Values estimated by a neural network for materials that may not exist

ML-r2SCAN+rVV10 gives monoclinic Li1 Na1 Se2 Sn1 (space group C2/m, #12) a predicted fundamental gap including spin–orbit effects of 1.31 eV.
ML-r2SCAN+rVV10 predicts that triclinic O8 Se1 Te3 (space group P1̄, #2) has a predicted fundamental gap including spin–orbit effects of 3.14 eV.
ML-r2SCAN predicts that tetragonal Co2 Cu3 Pt7 Y3 (space group P4mm, #99) has a predicted fundamental gap including spin–orbit effects of 0.00 eV.
ML-HSE06 gives trigonal Br6 Cd1 Cs1 In1 (space group P312, #149) a predicted fundamental gap including spin–orbit effects of 3.83 eV.